{"compound": "Co5CrO12", "space_group": "P-1", "method": "ML-r2SCAN+U+rVV10", "CBM effective mass [m0]": 12}
{"compound": "CeHf5Sc2TlMo2O21", "space_group": "Pbcn", "method": "ML-r²SCAN", "CBM effective mass [m0]": 5}
{"compound": "Zn3TeSe6", "space_group": "R3", "method": "ML-r²SCAN", "CBM effective mass [m0]": 0.25}
{"compound": "AlC3NH8Cl2", "space_group": "P-1", "method": "ML-r2SCAN+rVV10", "CBM effective mass [m0]": 1.0}
{"compound": "C20H31N8O11P3Zn2", "space_group": "P1", "method": "ML-r2SCAN+rVV10", "CBM effective mass [m0]": 11}
{"compound": "Cs3RbNp2Te6", "space_group": "P-1", "method": "ML-r2SCAN+rVV10", "CBM effective mass [m0]": 11}
{"compound": "Ca6BiSb2P", "space_group": "P21/c", "method": "ML-r2SCAN+rVV10", "CBM effective mass [m0]": 0.4}
{"compound": "B9F7NO4", "space_group": "P21/m", "method": "ML-r2SCAN+rVV10", "CBM effective mass [m0]": 2.4}
{"compound": "Fr2RhCl4Ba2", "space_group": "C2/m", "method": "ML-r2SCAN+rVV10", "CBM effective mass [m0]": 2.7}
{"compound": "Cs3BiSbOF7", "space_group": "C2/c", "method": "ML-r2SCAN+rVV10", "CBM effective mass [m0]": 1.2}
{"compound": "Ge13H15N3O2", "space_group": "P21/m", "method": "ML-r2SCAN+rVV10", "CBM effective mass [m0]": 0.8}
{"compound": "CaTeS2", "space_group": "Pmc21", "method": "ML-r2SCAN, without spin-orbit coupling, over all directions", "CBM effective mass [m0]": 0.4}